Calculated results with some random noise added

Within approximate HSE06, a complex of W replacing a Hf atom and an O_i interstitial in HfZrO4 in Pc (an ordered alloy) is found to have a transition level below conduction band (-1/-2) of 1.79 eV.

S on O's site next to a vacancy of Si in alpha-quartz SiO2 in P3221 was studied in approximate HSE06, where its depth of the 0/-2 level below the CBM equals 2.13 eV.